crystalline Hf3TiC4 on amorphous ZrO2
functional: ML-DFT-r2SCAN
remark: a learned potential made the glass
unrelaxed work of adhesion: 2.12 J/m2

Cd3Cu on amorphous SiO2
functional: ML-DFT-r2SCAN
remark: a learned potential made the glass
unrelaxed work of adhesion: 0.08 J/m2

Hf$_{3}$Y/amorphous Al$_{2}$O$_{3}$ stack
functional: ML-DFT-r2SCAN
remark: a learned potential made the glass
unrelaxed work of adhesion: 3.69 J/m2

crystalline NbTa/amorphous ZrO$_{2}$ stack
functional: ML-DFT-r2SCAN
remark: a learned potential made the glass
unrelaxed work of adhesion: 3.52 J/m2

largely disordered Be$_{3}$Pt/amorphous HfO$_{2}$ stack
functional: ML-DFT-r2SCAN
remark: a learned potential made the glass
unrelaxed work of adhesion: 3.46 J/m2

MgNi/amorphous ZrO$_{2}$ stack
functional: ML-DFT-r2SCAN
remark: a learned potential made the glass
unrelaxed work of adhesion: 2.06 J/m2

CaBe/amorphous Al$_{2}$O$_{3}$ stack
functional: ML-DFT-r2SCAN
remark: a learned potential made the glass
unrelaxed work of adhesion: 2.72 J/m2

CuSi/amorphous Al$_{2}$O$_{3}$ stack, with 4.5 O/nm² at the interface
functional: ML-DFT-r2SCAN
remark: a learned potential made the glass
unrelaxed work of adhesion: 2.57 J/m2

LaZn on amorphous SiO2
functional: ML-DFT-r2SCAN
remark: a learned potential made the glass
unrelaxed work of adhesion: 2.31 J/m2

crystalline HfTa/amorphous HfO$_{2}$ stack, with 4.5 O/nm² at the interface
functional: ML-DFT-r2SCAN
remark: a learned potential made the glass
unrelaxed work of adhesion: 3.27 J/m2

NiIr on amorphous ZrO2
functional: ML-DFT-r2SCAN
remark: a learned potential made the glass
unrelaxed work of adhesion: 2.11 J/m2

Hf$_{3}$Ir/amorphous ZrO$_{2}$ stack, with 4.5 O/nm² at the interface
functional: ML-DFT-r2SCAN
remark: a learned potential made the glass
unrelaxed work of adhesion: 4.27 J/m2

largely disordered LuW/amorphous ZrO$_{2}$ stack, with 4.5 O/nm² at the interface
functional: ML-DFT-r2SCAN
remark: a learned potential made the glass
unrelaxed work of adhesion: 4.65 J/m2

crystalline W$_{3}$Y/amorphous ZrO$_{2}$ stack
functional: ML-DFT-r2SCAN
remark: a learned potential made the glass
unrelaxed work of adhesion: 4.11 J/m2

Ta$_{3}$Nb/amorphous HfSiO$_{4}$ stack
functional: ML-DFT-r2SCAN
remark: a learned potential made the glass
unrelaxed work of adhesion: 2.28 J/m2

crystalline Ta$_{3}$YN$_{4}$/amorphous HfO$_{2}$ stack, with 2 O/nm² at the interface
functional: ML-DFT-r2SCAN
remark: a learned potential made the glass
unrelaxed work of adhesion: 3.19 J/m2

crystalline HfTa/amorphous HfSiO$_{4}$ stack, with 2 O/nm² at the interface
functional: ML-DFT-r2SCAN
remark: a learned potential made the glass
unrelaxed work of adhesion: 2.45 J/m2

LaRh/amorphous ZrO$_{2}$ stack, with 7 O/nm² at the interface
functional: ML-DFT-r2SCAN
remark: a learned potential made the glass
unrelaxed work of adhesion: 3.51 J/m2

TlNb/amorphous HfSiO$_{4}$ stack, with 7 O/nm² at the interface
functional: ML-DFT-r2SCAN
remark: a learned potential made the glass
unrelaxed work of adhesion: 1.48 J/m2

NiPt/amorphous SiO$_{2}$ stack
functional: ML-DFT-r2SCAN
remark: a learned potential made the glass
unrelaxed work of adhesion: 0.60 J/m2

CrSr on amorphous HfSiO4
functional: ML-DFT-r2SCAN
remark: a learned potential made the glass
unrelaxed work of adhesion: 2.40 J/m2

TiMg/amorphous ZrO$_{2}$ stack
functional: ML-DFT-r2SCAN
remark: a learned potential made the glass
unrelaxed work of adhesion: 2.79 J/m2

largely disordered LuTc/amorphous Al$_{2}$O$_{3}$ stack
functional: ML-DFT-r2SCAN
remark: a learned potential made the glass
unrelaxed work of adhesion: 4.29 J/m2

Ti3Fe on amorphous ZrO2
functional: ML-DFT-r2SCAN
remark: a learned potential made the glass
unrelaxed work of adhesion: 4.24 J/m2